Approximate values: calculated results with some random noise added.

We consider SiO2(100) (P4_12_12) deposited on KDyS2(10-14) (remark: 4f levels left out), for which the approximate r2SCAN+rVV10 with HSE06 band edges barrier height for holes going from SiO2 to KDyS2 is -2.89 eV.
For S for Si in the film (site 2, with 5 Ti and 1 Si as neighbours) at a contact of amorphous Ti0.50Si0.50 on Si, wide sample 8, the electron injection barrier shift expected from approximate HSE06 + spin-orbit coupling is about -0.01 eV.
Estimated electron injection barrier shift for S in a void of the film (site 3, with 3 Ti and 2 Si as neighbours) at a contact of amorphous Ti0.62(Si,Ge)0.38 on Si0.5Ge0.5, sample 4 (approximate r2SCAN (VASP, relaxed)): -0.09 eV.
Approximate r2SCAN meta-GGA puts the metastable (4−/5−) thermodynamic transition level above the valence band edge for a hafnium-site vacancy adjacent to substitutional fluorine on the oxygen site (V_Hf–F_O) in zircon-type HfSiO4 (remark: F_O–v_Hf(-5) has rearranged away from the named sites; the host may rearrange around F_O–v_Hf(-5); F_O–v_Hf(-5) may not be converged) at about 5.72 eV.
In approximate HSE06 hybrid DFT, the binding energy for C_O^{3+} + F_i^{-} -> (C_O–F_i)^{2+} (isolated defects minus complex) associated with the fluorine interstitial adjacent to substitutional carbon on the oxygen site (F_i–C_O) in monoclinic ZrO2 (P2_1/c, No. 14) (remark: C_O–F_i(+2) can rearrange into a lower defect; C_O–F_i can rearrange into a lower defect; F_i can rearrange into a lower defect) is about 1.92 eV.
According to approximate HSE06 hybrid DFT, the metastable (3+/2+) thermodynamic transition level below the conduction band edge for the hydrogen interstitial adjacent to substitutional nitrogen on the oxygen site (H_i–N_O) in monoclinic ZrO2 equals 4.67 eV.
The approximate r2SCAN meta-GGA result for the metastable (2+/+) thermodynamic transition level above the valence band edge of C on O's site next to La on Hf's site in monoclinic HfO2 (P21/c) is about 2.3 eV.
Note on vacancy-assisted diffusion of substitutional iron on yttrium sites in rhombohedral YOF (R-3m, No. 166, charge state -3, unpaired electrons: 5): maximum saddle-point energy of jumps in which the solute moves with approximate HSE06 hybrid DFT is 2.12 eV.
Approximate PBE0 predicts the (0/−) thermodynamic transition level above the valence band edge for a nitrogen interstitial adjacent to substitutional scandium on the aluminum site (N_i–Sc_Al) in wurtzite AlN to be about 3.00 eV.
The entry for Ge on Si's site next to P on Si's site in beta-Si3N4 (P63/m) records the approximate r2SCAN meta-GGA minimum energy found with respect to the nearest pair for charge +1 and defect–defect distance 3.89 Å as about 0.04 eV.
The predicted barrier height for electrons going from PtSTe to ScOBr for ScOBr/PtSTe bilayer, using approximate r2SCAN+rVV10 with HSE06 band edges, is 0.8 eV.
